Estimates for ideal, clean interfaces

tetragonal TiAl(001)/hexagonal Nb₅N₆(101̄0) stack | ML-predicted r²SCAN+rVV10 | work of separation W_sep 4.7 J m⁻²
monoclinic Ni₃Sn₄(100)/rhombohedral ZnSnF₆(011̄2) stack | ML-predicted r²SCAN+rVV10 (remark: this method failed a lab check: work of separation) | work of separation W_sep 0.7 J m⁻²
TiN(001) on C-ended Ti3AlC(001) (antiperovskite structure) | ML-predicted r²SCAN+rVV10 (remark: this method has passed no lab check, and failed one on pairs that react) | work of separation W_sep 3 J m⁻²
Pnma IrSi(101) on Pm-3m TbHg(110) | ML-predicted r²SCAN+rVV10 | work of separation W_sep 2.8 J m⁻²
cubic LaRu₂(100)/tetragonal LaCuOS(001) stack | ML-predicted r²SCAN+rVV10 (remark: this method failed a lab check: work of separation) | work of separation W_sep 3 J m⁻²
trigonal ZrTe₂(0001)/rhombohedral RbSmS₂(112̄0) stack | ML-predicted r²SCAN+rVV10 (remark: this method failed a lab check: work of separation) | work of separation W_sep 0.3 J m⁻²
cubic PrCd(100)/cubic Y₂C₃(100) stack | ML-predicted r²SCAN+rVV10 | work of separation W_sep 2.1 J m⁻²
cubic Ca(110)/cubic CaF₂(110) stack | ML-predicted r²SCAN+rVV10 (remark: this method failed a lab check: work of separation) | work of separation W_sep 1.3 J m⁻²
R-3m LiPb(10-11) on Pnnm CuSe2(101) | ML-predicted r²SCAN+rVV10 | work of separation W_sep 1.5 J m⁻²
hexagonal Ti₅Si₃(0001)/cubic Nb₃Ge(111) stack | ML-predicted r²SCAN+rVV10 | work of separation W_sep 4.5 J m⁻²
Pm-3m LaB6(111) on Fd-3m CoCr2O4(111) | ML-predicted r²SCAN+rVV10 (remark: this method failed a lab check: work of separation) | work of separation W_sep 1.5 J m⁻²
orthorhombic ScGe(010)/hexagonal PbI₂(0001) [4H polytype] stack | ML-predicted r²SCAN+rVV10 (remark: this method failed a lab check: work of separation) | work of separation W_sep 0.5 J m⁻²
orthorhombic Ir₂Si(100)/tetragonal BaMoO₄(112) stack | ML-predicted r²SCAN+rVV10 (remark: this method failed a lab check: work of separation) | work of separation W_sep 1.1 J m⁻²
Ta(110) on top of NiGe(111) | ML-predicted r²SCAN+rVV10 (remark: this method has passed no lab check, and failed one on pairs that react) | work of separation W_sep 4 J m⁻²
cubic PaN(100)/cubic Nb₃Sn(100) stack | ML-predicted r²SCAN+rVV10 | work of separation W_sep 2.6 J m⁻²
Bi(0001) on MoC(10−11) (tungsten carbide structure) | ML-predicted r²SCAN+rVV10 (remark: this method has passed no lab check, and failed one on pairs that react) | work of separation W_sep 1.3 J m⁻²
hexagonal Ti₂GaC(0001)/cubic Ti₂C(111) stack | ML-predicted r²SCAN+rVV10 | work of separation W_sep 5.4 J m⁻²
orthorhombic SrRuO₃(010)/cubic Co₂MnGa(110) stack | ML-predicted r²SCAN+rVV10 | work of separation W_sep 3.5 J m⁻²
K(110) on MoB2(10−14) (rhombohedral MoB2 structure) | ML-predicted r²SCAN+rVV10 (remark: this method has passed no lab check, and failed one on pairs that react) | work of separation W_sep 1.3 J m⁻²
rhombohedral MoS₂(0001)/monoclinic La₂Si₂O₇(011) stack | ML-predicted r²SCAN+rVV10 | work of separation W_sep 0.3 J m⁻²
RuAl(110) on top of YB-terminated YB₂(112̄1) | ML-predicted r²SCAN+rVV10 (remark: this method has passed no lab check, and failed one on pairs that react) | work of separation W_sep 3.9 J m⁻²
tetragonal CaGeN₂(110)/cubic KBr(100) stack | ML-predicted r²SCAN+rVV10 | work of separation W_sep 0.4 J m⁻²
cubic ZrW₂(110)/orthorhombic Gd₃NbO₇(100) stack | ML-predicted r²SCAN+rVV10 (remark: this method failed a lab check: work of separation) | work of separation W_sep 2.7 J m⁻²
tetragonal GdVO₄(110)/rhombohedral Tl₂O(0001) stack | ML-predicted r²SCAN+rVV10 | work of separation W_sep 0.3 J m⁻²